Estimates for ideal, clean interfaces

crystal & theory & remark & result \\
\hline
P42/ncm AuI(001) on Fm-3m NaH(100) & estimated r2SCAN+rVV10 & - & separation work 0.18 J m⁻² \\
P6/mmm NbB$_{2}$(0001) on Cmcm HfGe$_{2}$(010) & estimated r2SCAN+rVV10 & - & separation work 4.52 J m⁻² \\
I4$_{1}$md TaP(101) on P3m1 CuScS$_{2}$(11$\bar{2}$0) & estimated r2SCAN+rVV10 & this method failed a lab check: work of separation & separation work 1.37 J m⁻² \\
I4/mmm ZrH$_{2}$(101) on Pnma NaMgF$_{3}$(010) & estimated r2SCAN+rVV10 & this method failed a lab check: work of separation & separation work 0.61 J m⁻² \\
Pm$\bar{3}$m LaPd$_{3}$(111) on P6$_{3}$/mmc MnBi(10$\bar{1}$0) & estimated r2SCAN+rVV10 & - & separation work 1.69 J m⁻² \\
Pnma HfSi(001) on Fm$\bar{3}$m Pt(111) & estimated r2SCAN+rVV10 & - & separation work 4.88 J m⁻² \\
I4/mcm Mo$_{5}$Si$_{3}$(101) on C2/c Ta$_{6}$S(001) & estimated r2SCAN+rVV10 & - & separation work 5.36 J m⁻² \\
Fm$\bar{3}$m YB$_{12}$(110) on R$\bar{3}$c NaNO$_{3}$(10$\bar{1}$1) & estimated r2SCAN+rVV10 & this method failed a lab check: work of separation & separation work 0.97 J m⁻² \\
Fm$\bar{3}$m Pt(100) on I4/mcm SrS$_{2}$(112) & estimated r2SCAN+rVV10 & this method failed a lab check: work of separation & separation work 2.13 J m⁻² \\
I$\bar{4}$2d CdSnAs$_{2}$(110) on F$\bar{4}$3m AlSb(110) & estimated r2SCAN+rVV10 & - & separation work 1.49 J m⁻² \\
Fm$\bar{3}$m HoS(100) on Pm$\bar{3}$m TbHg(100) & estimated r2SCAN+rVV10 & - & separation work 1.96 J m⁻² \\
Immm Nb$_{3}$B$_{4}$(001) on Fmmm Cs$_{2}$P$_{3}$(001) & estimated r2SCAN+rVV10 & this method failed a lab check: work of separation & separation work 0.36 J m⁻² \\
Fm$\bar{3}$m TaN(100) on Pm$\bar{3}$m TmAu(100) & estimated r2SCAN+rVV10 & - & separation work 2.62 J m⁻² \\
Cu(001) in contact with SiO$_{2}$(001) (α-cristobalite structure) & estimated r2SCAN+rVV10 & this method failed a lab check: a work of adhesion's change between two substrates & ideal work of separation (W$_{sep}$) 1.61 J m⁻² \\
P6/mmm MgB$_{2}$(10$\bar{1}$1) on P6/mmm NdGa$_{2}$(0001) & estimated r2SCAN+rVV10 & - & separation work 2.37 J m⁻² \\
Fm-3m Li2Te(111) on Fm-3m BaO(100) & estimated r2SCAN+rVV10 & - & separation work 0.7 J m⁻² \\